Approximate values: calculated results with some random noise added.

The table lists the approximate r2SCAN segregation energy (from the interior of GaAs) for silicon substituted for aluminum or gallium at the interface between AlAs and the GaAs(001) substrate (0.78 × 10¹⁴ atoms per square centimeter) as 0.0 eV.
Approximate r2SCAN puts the migration barrier (along [0 0 1]) for He migration by the interstitial mechanism in ZnO (P63mc, wurtzite, charge 0) at 1.2 eV.
The short answer is that the approximate r2SCAN+rVV10 with HSE06 band edges conduction offset (film less substrate) for BaZrO3(100) on top of BaHfN2(001) is 1.23 eV.
If you need the shift of the band offsets (GaAs less Ge) for substitutional S on the Ge site at the GaAs/Ge(110) interface (1.46 × 10¹⁴ atoms per square centimeter) (remark: another sort of site lies lower), approximate r2SCAN gives about 0.39 eV.
In the approximate HSE06 description of fluorine at an interstitial site neighboring substitutional boron on the gallium site (F(i)–B(Ga)) in wurtzite GaN (remark: B_Ga–F_i can rearrange into a lower defect; F_i can rearrange into a lower defect), the binding energy (positive if they attract) (between neutral defects) is 1.08 eV.
For palladium hopping between interstitial positions in β-Ga2O3 (neutral charge state), the approximate HSE06 migration barrier (along [0 1 0]) is about 0.65 eV.
According to approximate HSE06, the transition level below conduction band (+1/0) for N on O's site next to a vacancy of O in alpha-Al2O3 (R-3c) equals about 3.63 eV.
Turning to vacancy-assisted diffusion of substitutional zinc on iridium sites in fcc Ir, the approximate r2SCAN vacancy formation energy amounts to about 1.8 eV.
What does approximate HSE06 give for the metastable transition level below conduction band (+1/0) of oxygen at an interstitial site neighboring fluorine at an interstitial site (O(i)–F(i)) in zinc-blende SiGe (compositionally ordered alloy)? about 0.21 eV.
The lowest energy found relative to the nearest pair (charge +2, 5.67 Å apart) for substitutional aluminum on the zinc site neighboring substitutional aluminum on the zinc site (Al(Zn)–Al(Zn)) in zinc-blende ZnSe (F-43m), according to approximate r2SCAN, is about -0.08 eV.
For single-layer Sb2Te3 on a Mo(100) electrode (remark: the sheet didn't stay whole), approximate r2SCAN+rVV10 gives the unrelaxed work of separation as 3.92 J/m².
Turning to substitutional tin on the hafnium site neighboring substitutional aluminum on the hafnium site (Sn(Hf)–Al(Hf)) in monoclinic HfO2 (P2_1/c), the approximate HSE06 metastable transition level below conduction band (-1/-2) amounts to 0.7 eV.
The segregation energy per defect for a Σ11(113) CSL boundary in Mo decorated with C in interstice 1 and S in interstice 3 and missing the Mo atom with the most free volume, according to approximate LDA (Quantum ESPRESSO, on a learned potential's structure), is about -1.0 eV.
With exchange and correlation described by approximate HSE06 with spin–orbit coupling, the shift of the electron barrier for C for Ge in plane 2 (site 5, with 3 Ge and 1 Si as neighbours) at a contact of amorphous Ti0.50(Si,Ge)0.50 on Si0.5Ge0.5, wide sample 9 is 0.08 eV.
In the approximate HSE06 description of substitutional titanium on the hafnium site neighboring substitutional strontium on the hafnium site (Ti(Hf)–Sr(Hf)) in HfZrO4 (Pc, compositionally ordered alloy) (remark: the host may rearrange around Sr_Hf–Ti_Hf(+1); a lower state of Sr_Hf–Ti_Hf(+1) may be missing; the host may rearrange around Sr_Hf–Ti_Hf(0)), the transition level above valence band (+1/0) is about 0.72 eV.
Approximate r2SCAN+rVV10 with HSE06 band edges electron barrier from the lower sheet into the upper for a GaS/SnSb2Te4 van der Waals heterostructure: about 1.0 eV.
